Estimates from a network trained on simulations for materials that may not exist:

ML-r2SCAN+rVV10 with HSE06 band edges run on monolayer GeS on VTe2 (remark: this method failed a lab check) finished: electron barrier height = 1.67 eV
ML-r2SCAN+rVV10 with HSE06 band edges run on monolayer PtS2 on Pd(110) (remark: this method failed a lab check) finished: electron barrier height = 1.22 eV
ML-r2SCAN+rVV10 with HSE06 band edges run on single-layer TiS₃ on an Ir(111) electrode (remark: this method failed a lab check) finished: electron barrier height = 0.16 eV
ML-r2SCAN+rVV10 with HSE06 band edges run on single-layer ZrS₃ on a Sn(101) electrode (remark: this method failed a lab check) finished: electron barrier height = 0.10 eV
ML-r2SCAN+rVV10 with HSE06 band edges run on single-layer WSSe (S side down) on an In(001) electrode (remark: this method failed a lab check) finished: electron barrier height = 0.36 eV
ML-r2SCAN+rVV10 with HSE06 band edges run on single-layer Sb₂Te₃ on a Cu₃Au(111) electrode (remark: this method failed a lab check) finished: electron barrier height = -0.26 eV
ML-r2SCAN+rVV10 with HSE06 band edges run on single-layer GeS on a HfSiS electrode (remark: this method failed a lab check) finished: electron barrier height = 1.54 eV
ML-r2SCAN+rVV10 with HSE06 band edges run on single-layer BiOBr on a VSe₂ electrode (remark: this method failed a lab check) finished: electron barrier height = 0.34 eV